## Sc7VI12 [R-3]
ML-r2SCAN+rVV10 results
effective mass of electrons: 3 m0

## orthorhombic SrLaGa₃O₇ [Cmm2]
ML-r²SCAN results
bulk modulus: 105 GPa